Task: estimate the ML-DFT (r2SCAN) result for F$_8$In$_2$Se$_6$Sr$_7$ in C2/m.
Answer: hole Frohlich coupling 5

Task: estimate the ML-DFT (r2SCAN) result for MgMn$_2$Te$_3$ in Imm2.
Answer: hole Frohlich coupling 1.1

Q: What does ML-DFT (r2SCAN) give for BaCa3Ge2 in Pmc21?
A: The hole Frohlich coupling is 0.7.

Task: estimate the ML-r2SCAN+rVV10 and r2SCAN result for Ba$_5$Bi$_2$Sn in Pnma.
Answer: hole Frohlich coupling 1.1